Estimated by a model fitted to DFT

Q: What does ML-predicted HSE06 give for a single F atom replacing N next to the As_Si substitutional defect in orthorhombic Si2N2O (remark: shallow levels aren't counted)?
A: The transition level above valence band (+3/+1) is 0.96 eV.

Q: What does ML-HSE06 give for the Bi_C substitutional defect with Cd substituting for Si as its nearest neighbour in 4H-SiC (remark: shallow levels aren't counted)?
A: The transition level above valence band (+1/0) is 0.65 eV.

Q: What does estimated HSE06 give for a nearest-neighbor pair of a Ni_i interstitial and interstitial N in zinc-blende AlAs?
A: The association energy for N_i(-1) + Ni_i(0) → N_i–Ni_i(-1) is 0.56 eV.

Q: What does ML-estimated HSE06 give for the 1NN complex of Mg on the Hf sublattice with the Lu_Hf substitutional defect in m-HfO2?
A: The pair binding energy (Lu_Hf(-1) + Mg_Hf(-2) → Lu_Hf–Mg_Hf(-3)) is -0.33 eV.

Task: estimate the ML-predicted HSE06 result for Mg substituting for Ga directly beside an extra K atom between lattice sites in β-Ga2O3 (remark: shallow levels aren't counted).
Answer: transition level above valence band (+1/0) 0.46 eV

Task: estimate the ML-predicted HSE06 result for Na occupying one Zn site directly beside the Te-on-O substitution in wurtzite ZnO [P63mc] (remark: shallow levels aren't counted).
Answer: thermodynamic charge transition level (+1/0) from the valence band 1.01 eV

Q: What does estimated HSE06 give for a complex of a vacancy on the O site and interstitial Cu in α-quartz SiO2 (remark: shallow levels aren't counted)?
A: The energy of the +3/+1 transition above the valence band top is 1.3 eV.

Task: estimate the surrogate HSE06 result for an As atom occupying an Al site next to a Ga atom occupying an Al site in α-Al2O3.
Answer: binding energy at E_F = mid-gap -0.01 eV

Q: What does ML-HSE06 give for the Mn_In-S_O pair in bixbyite In2O3?
A: The binding energy for all-neutral constituents is 0.39 eV.

Q: What does ML-r2SCAN give for Ga in interstitial configuration in charge state +1 in zircon, ZrSiO4?
A: The kinetic barrier to long-range diffusion is 0.18 eV.

Task: estimate the estimated r2SCAN result for Te(O) diffusing via V(O) carrying total charge +2 in Y2O3 [Ia-3] (bixbyite).
Answer: migration enthalpy 2.21 eV

Q: What does ML-predicted r2SCAN give for F(i) in fcc Au?
A: The activation energy for migration is 0.41 eV.

Q: What does ML-predicted HSE06 give for interstitially diffusing Be, q = +2 in fluorite CaF2?
A: The migration barrier is 1.36 eV.

Task: estimate the estimated HSE06 result for Mn on Si's site next to S on Si's site in diamond cubic Si [Fd-3m].
Answer: complex binding energy for total charge 0 1.51 eV

Q: What does ML-predicted HSE06 give for Nb at a site normally held by Ga and an interstitial Mn atom side by side in zinc-blende GaP [F-43m]?
A: The binding energy (attraction positive) for Nb_Ga(0) + Mn_i(0) → Nb_Ga–Mn_i(0) is 0.69 eV.

Task: estimate the estimated HSE06 result for the Li_Si-Si_N complex in beta-Si3N4 [P63/m] (remark: shallow levels aren't counted).
Answer: +2/+1 level relative to the VBM 1.78 eV

Q: What does ML-estimated r2SCAN give for Ti on B moving with a neighbouring V_B carrying total charge -1 in zinc-blende BAs?
A: The activation energy for migration is 3.58 eV.

Q: What does estimated HSE06 give for diffusing Ta interstitials, q = +2 in CdTe [F-43m] (zinc-blende)?
A: The migration barrier is 1.26 eV.

Task: estimate the surrogate HSE06 result for Cd on Cu's site next to Na on Cu's site in cuprite Cu2O.
Answer: Fermi-level-dependent binding energy at the conduction band's bottom 0.04 eV

Q: What does estimated HSE06 give for the +1 state of Co_int in Y3Al5O12 (garnet)?
A: The long-range migration barrier is 0.67 eV.

Q: What does ML-HSE06 give for a single Mn interstitial and As occupying one S site on neighbouring sites in 2H-MoS2 (remark: shallow levels aren't counted)?
A: The +1/0 transition level relative to the CBM (downward) is 0.22 eV.

Q: What does ML-estimated HSE06 give for the first-neighbour pair formed by a single Be atom replacing Hf and the Si vacancy in zircon-type HfSiO4?
A: The binding energy when E_F lies at the conduction band's bottom is -1.86 eV.

Task: estimate the ML-predicted r2SCAN result for Pd(i) with charge +1 in BN [P63/mmc] (hexagonal).
Answer: migration barrier 0.2 eV

Task: estimate the ML-HSE06 result for P on C's site next to Sb on C's site in C [Fd-3m].
Answer: binding energy for P_C(0) + Sb_C(+1) + e⁻ → P_C–Sb_C(0) 0.36 eV

Q: What does ML-predicted HSE06 give for substitutional Ni on the Al sublattice next to interstitial Ni in rhombohedral LaAlO3 (remark: shallow levels aren't counted)?
A: The 0/-1 ionization level above the VBM is 3.69 eV.

Task: estimate the ML-estimated HSE06 result for Mg on La's site next to Sr on La's site in hexagonal La2O3 [P-3m1] (remark: shallow levels aren't counted).
Answer: transition level below conduction band (0/-2) 4.3 eV

Task: estimate the ML-predicted HSE06 result for a N atom at an interstitial site beside a W atom occupying an Al site in wurtzite AlN [P63mc].
Answer: reaction energy gain for W_Al(-1) + N_i(-1) → W_Al–N_i(-2) 2.3 eV

Task: estimate the ML-predicted HSE06 result for S at a site normally held by N next to W at a site normally held by Ga in wurtzite GaN.
Answer: association energy for S_N(+1) + W_Ga(0) → S_N–W_Ga(+1) 0.41 eV

Task: estimate the ML-estimated r2SCAN result for interstitially diffusing Si carrying total charge 0 in rhombohedral LiTaO3.
Answer: migration barrier 1.09 eV

Task: estimate the estimated r2SCAN result for Re on the Rh site paired with a Rh vacancy in Rh (fcc).
Answer: activation energy for migration 1.94 eV

Q: What does ML-estimated HSE06 give for substitutional germanium on the gallium sublattice paired with zinc on the gallium site in zinc-blende GaAs [F-43m]?
A: The energy gain upon Ge_Ga(+1) + Zn_Ga(-1) → Ge_Ga–Zn_Ga(0) is 0.29 eV.

Q: What does surrogate HSE06 give for the nearest-neighbour pair of an extra Mn atom between lattice sites and a single La atom replacing Mg in rock-salt MgO?
A: The Fermi-level-dependent binding energy at mid-gap is -0.3 eV.